Estimated by a model fitted to DFT

MoP (10-10) on top of Cu (111) by surrogate r²SCAN+rVV10 → separation work 2.95 J/m2
Be(0001) on ZnTiO3(0001) (ilmenite structure) by surrogate r²SCAN+rVV10 (remark: this method failed a lab check: a work of adhesion's change between two substrates) → ideal work of separation (W_sep) 1.06 J/m2
Cr2AlC (0001) on top of PdSi (101) by surrogate r²SCAN+rVV10 → separation work 3.95 J/m2
Mo3B2 (201) on top of RuP2 (101) by surrogate r²SCAN+rVV10 (remark: this method failed a lab check: work of separation) → separation work 3.58 J/m2